Predictions of a model fitted to DFT for known or invented materials

ML-HSE06 gives a (100) slab of Al10Ba3GeO20 [#12] (from the bulk band edges) an E_vac − E_VBM of 6.3 eV.
ML-r2SCAN+rVV10 gives a-BaO–Ta2O5 (74.2 mol% BaO, 25.8 mol% Ta2O5) (remark: a learned potential made the glass) a formation energy of -3.2 eV/atom.
ML-r²SCAN gives a (02-21) slab of N3Pd2 [#166] a γ_surf of 0.6 J m⁻².
ML-r²SCAN predicts that In2Ba2Ge2O [#139] has a shear modulus G of 28 GPa.
ML-r²SCAN predicts that Fe2V15AlTi2Si4 [#123] has a predicted band-gap energy of 0.0 eV.
ML-r2SCAN+rVV10 predicts that an Ir (001)/Pd2Si (10−11) (Fe2P structure) stack (remark: this method failed a lab check) has a separation work of 3.9 J m⁻².
ML-r2SCAN+rVV10 gives a-C5H34Si61 (ρ = 2.079 g/cm³) (remark: a learned potential made the glass) a formation energy of 0.2 eV/atom.
ML-r²SCAN predicts that the (111) surface of Ba2Ca(BO3)2 [C2/m] has an E_vac − E_VBM of 4.6 eV.
ML-r2SCAN with HSE06 band edges predicts that Sr on K's site in KCuIr2S4 [P-3m1] (in the growth that favours it most) (remark: further charges may be stable) has a formation energy with the Fermi level at midgap of 1.1 eV.
ML-r²SCAN predicts that MgSi7P2 [I-4m2] (at 300 K) has a lattice thermal conductivity without isotope scattering of 28 W m-1 K-1.
an ML model of a dielectric-dependent hybrid with spin–orbit coupling gives the junction between β-Al0.25In0.25Ga1.5O3 and β-Al0.75Ga1.25O3, coherently strained to (010)-oriented β-In0.5Ga1.5O3 (remark: this method failed a lab check) a VBM of β-Al0.25In0.25Ga1.5O3 relative to β-Al0.75Ga1.25O3 of 0.0 eV.
ML-r²SCAN gives ZnAg3Mg6 [#11] a formation energy from the elements of -0.1 eV/atom.
ML-r²SCAN gives the (0001) surface of Sr3Mg2Cu2As4 [P-3m1] a γ_surf of 0.7 J m⁻².
ML-r²SCAN predicts that Ga2Sc4YSrSi2S2 [#59] has a shear modulus G of 54 GPa.
ML-r²SCAN gives the yttrium–cobalt anti-site defect pair in Co4YCeGe4 [#123] (charge: 0) an energy cost of swapping two nearby atoms of 3.4 eV.
ML-r²SCAN gives Sn3Ga16Cd4MnS32 [#87] a formation energy from the elements of -0.8 eV/atom.
ML-r²SCAN predicts that MoSc2Si2 [#71] has a shear modulus G of 76 GPa.
ML-r2SCAN+rVV10 gives Ge4H8SrO10P2 [#13] a mh of 7 m0.
ML-r2SCAN+rVV10 gives a neutral Fe-site vacancy (V_Fe) in FeBeTe2 [#115] (Fe-rich) a defect formation enthalpy ΔHf of 0.8 eV.
ML-r²SCAN predicts that Pt on diamond(111) has an interface energy of 3.3 J m⁻².
ML-r²SCAN gives Sc3Ag3Pt2 [Cmcm] a formation energy from the elements of -0.7 eV/atom.
ML-r²SCAN predicts that GaSi4As [#186] has a shear modulus G of 61 GPa.
ML-r²SCAN gives AlNi3Hf3GeAs [#20] an ion-clamped dielectric constant (r²SCAN) of 19.
ML-r2SCAN+rVV10 predicts that amorphous As31Ge29Se40 (remark: a learned potential made the glass) has an E-modulus of 26 GPa.
ML-r²SCAN predicts that a neutral O-site vacancy (V_O) in Sn10MgGe3O15 [#21] (O-rich) has a defect formation enthalpy ΔHf of 3.4 eV.
ML-r2SCAN with HSE06 band edges gives AlGaN2 (0001) contacted by Mg (remark: this method failed a lab check) a Schottky barrier Φn of 1.2 eV.
ML-r2SCAN+rVV10 with HSE06 band edges predicts that La on K's site in KBaP [P-62m] (in the growth that favours it most) (remark: further charges may be stable) has a formation energy with the Fermi level at midgap of 0.1 eV.
ML-r2SCAN with hybrid band edges gives a-Be0.5Zr0.5O1.09N0.27 in contact with GaN (remark: a learned potential made the glass; this method failed a lab check) a conduction-band offset ΔEc (barrier for electrons) of 1.2 eV.
ML-r2SCAN+rVV10 with HSE06 band edges predicts that monolayer MoSi2N4 on Sn(101) (remark: this method failed a lab check) has a Schottky barrier Φn of 0.4 eV.
ML-r2SCAN+rVV10 gives BaCa2PbCl8 [P2/m] a shear modulus G of 12 GPa.
ML-r²SCAN gives Lu3C2 [#164] (remark: without LO-TO splitting) a highest phonon wavenumber at q = 0 (without LO–TO splitting) of 506 cm^-1.
ML-r2SCAN+rVV10 gives LiF (100) on a WC (11-20) substrate (remark: this method failed a lab check) an ideal work of separation (W_sep) of 0.8 J m⁻².